Sr3FeWO7 in P-1
functional: ML-r2SCAN+U
electron effective mass: 1.53 m_0

Ni$_{3}$Cl$_{8}$ in Cc
functional: ML-r2SCAN+U+rVV10
electron effective mass: 12.0 m_0

HgBeTe2 in I-42d, Te-on-Hg antisite
functional: ML-r2SCAN+rVV10 with HSE06 band edges
remark: further charges may be stable
trap level E$_{t}$ − E$_{v}$ (0/-): 1.41 eV

zinc-blende BN, C at the N position
functional: an ML model of the study of a defect (r2SCAN, against HSE06's band edges, with one trapped carrier's self-interaction removed)
remark: further charges may be stable
defect formation energy at mid-gap under the most favorable growth conditions: 0.65 eV

melt-quenched amorphous Ga$_{21}$W$_{5}$Sb$_{4}$Se$_{70}$
functional: ML-r2SCAN+rVV10
remark: a learned potential made the glass
formation energy E$_{f}$: -0.37 eV atom⁻¹

Cm AlGa3N4(010) [wurtzite (11-20)] on Pnma PbBr2(100)
functional: ML-r2SCAN+rVV10 with HSE06 band edges
valence band offset (AlGa$_{3}$N$_{4}$ relative to PbBr$_{2}$): 0.47 eV

Sr$_{7}$Nb$_{10}$Ge$_{3}$O$_{27}$ in R3m, (0001) face
functional: ML-r2SCAN+rVV10
E$_{vac}$ − E$_{VBM}$: 4.22 eV

Ta$_{16}$C$_{7}$N$_{8}$ in P$\bar{3}$m1
functional: ML-r2SCAN
formation enthalpy: -0.97 eV atom⁻¹

melt-quenched amorphous La$_{0.86}$Lu$_{0.14}$ON$_{0.333}$
functional: ML-r2SCAN with HSE06's shift
remark: a learned potential made the glass; this method failed a lab check
predicted Tauc band gap: 2.96 eV

Mg$_{2}$CdGe$_{2}$ in I4/mmm, (0 0 1) face
functional: ML-RPBE
H adsorption energy (RPBE): 0.26 eV

Pm$\bar{3}$n Mo$_{3}$Ga (110)/I4/mmm Ca$_{4}$Bi$_{2}$O (001)
functional: ML-r2SCAN+rVV10 with HSE06 band edges
remark: this method failed a lab check
Schottky barrier Φ$_{n}$: 0.45 eV

molybdenum disulfide monolayer–a-Hf$_{0.8}$P$_{0.2}$O$_{1.8}$Nb$_{0.2}$ interface
functional: ML-r2SCAN with hybrid band edges
remark: a learned potential made the glass; this method failed a lab check
conduction band offset (Hf$_{0.8}$P$_{0.2}$O$_{1.8}$Nb$_{0.2}$ relative to MoS$_{2}$): 1.73 eV

Rh2Si on 6H-SiC(000-1)
functional: ML-r2SCAN
γ$_{int}$: 1.37 J/m^2

In$_{0.3125}$Ga$_{0.6875}$As/indium phosphide heterostructure on a (001) InAs$_{0.0625}$P$_{0.9375}$ substrate
functional: ML-HSE06+SOC
remark: this method failed a lab check
valence band offset (In$_{0.3125}$Ga$_{0.6875}$As relative to InP): 0.51 eV

Pb$_{3}$GeBr$_{8}$ in R$\bar{3}$m, (0001) face, from the bulk band edges
functional: ML-HSE06
E$_{vac}$ − E$_{VBM}$: 6.92 eV

NiZn2Al in Pmma
functional: ML-r2SCAN
predicted band gap E$_{g}$: 0.00 eV

amorphous As85Mg15 oxide
functional: an ML model of a learned potential
mass per unit volume: 3.48 g/cc

C$_{8}$H$_{12}$Cl$_{2}$N$_{2}$O$_{2}$ in P$\bar{1}$
functional: ML-r2SCAN+rVV10
electron effective mass: 4.9 m_0

Pt, isolated Ga solute atom
functional: ML-r2SCAN
impurity solution energy relative to its pure element: -1.84 eV

ScMg$_{2}$Pd$_{2}$Zn$_{2}$ in C2/m
functional: ML-r2SCAN
bulk modulus B: 86 GPa

Pnma lanthanum ferrite (100) covered by R$\bar{3}$ Ba$_{2}$BiSbO$_{6}$ (11$\bar{2}$0)
functional: ML-r2SCAN+rVV10 with HSE06 band edges
valence band offset (Ba$_{2}$BiSbO$_{6}$ relative to LaFeO$_{3}$): 0.56 eV

TiAl on diamond(110)
functional: ML-r2SCAN
γ$_{int}$: 2.66 J/m^2

yttrium oxide (110)/hafnium (0001) interface
functional: ML-r2SCAN+rVV10 with HSE06 band edges
Schottky barrier Φ$_{n}$: 1.30 eV

Zn2TiTe4 in P3, (0001) surface
functional: ML-r2SCAN+rVV10
E$_{vac}$ − E$_{VBM}$: 5.21 eV